Machine-learning estimates, not calculations

Fd-3m LuIr2(111) on Pmmn Cu3Ge(100) by ML-r2SCAN+rVV10 -> work of separation 3.6 J m-2
orthorhombic Y₃Ge₄ (001)/tetragonal Ba₂Nb₅O₉ (001) interface by ML-r2SCAN+rVV10 -> work of separation 1.5 J m-2
I-42d AgGaS2(103) on I-42d AgAlS2(103) by ML-r2SCAN+rVV10 -> work of separation 1.4 J m-2
I4/mmm TiGa3(112) on F-43m ZnS(110) by ML-r2SCAN+rVV10 (remark: this method failed a lab check: work of separation) -> work of separation 0.9 J m-2